Rough figures, taken from calculations and perturbed at random.

With the approximate DFT-HSE06 functional, the (1−/2−) CTL above the VBM for a defect pair of a C substitutional on S and a Nb substitutional on Mo in 2H-MoS$_{2}$ works out to about 1.05 eV.
For reference, the approximate DFT-HSE06 complex binding energy (positive means attraction) for Fermi energy at the valence band edge for a zinc divacancy in Ga1 In1 O4 Zn1 (P2/m, chemically ordered alloy) (remark: v_Zn–v_Zn(0) can rearrange into a lower defect; v_Zn–v_Zn can rearrange into a lower defect; the host may rearrange around v_Zn(+1); a lower state of v_Zn(+1) may be missing) is about -0.49 eV.
As for amorphous P0.7Hf0.3O2.35 on 4H-SiC (remark: a learned potential made the glass; this method failed a lab check: barrier for electrons), the conduction band offset (barrier for electrons) with approximate r²SCAN with hybrid band edges comes out at 3.8 eV.
With the approximate DFT-HSE06 functional, the complex binding energy (positive means attraction) for neutral pair from neutral constituents for a defect pair of a Li substitutional on Be and a missing O atom in wurtzite BeO (P6$_{3}$mc) works out to 4.37 eV.
Based on approximate r²SCAN+rVV10 with HSE06 band edges, the valence band step from CdTe to Ba$_{2}$PCl for a rhombohedral Ba$_{2}$PCl(10-14)/cubic CdTe(100) stack is estimated at about -0.8 eV.
The short answer is that the approximate r²SCAN+rVV10 with HSE06 band edges valence band step from InAs to BaZnO$_{2}$ for a trigonal BaZnO$_{2}$(01-12)/cubic InAs(100) stack is -1.7 eV.
